Rough figures, taken from calculations and perturbed at random

compound & system & method & remark & result \\
\hline
zircon, ZrSiO4 & substitutional C on the O sublattice diffusing with a O vacancy in charge state 0 & approximate r2SCAN & In r2SCAN a form with the empty site further from the guest, or the host further rearranged, lies up to 0.8 eV below the lowest compact form & migration barrier (along [1 0 0]) 2.01 eV \\
ZrO2 & substitutional Al on the Zr sublattice diffusing with a Zr vacancy in charge state -5, monoclinic & approximate HSE06 & The guest and the vacancy have formal charges of one sign, so they may repel, and be kept together only by the definition & migration barrier (along [0 0 1]) 2.25 eV \\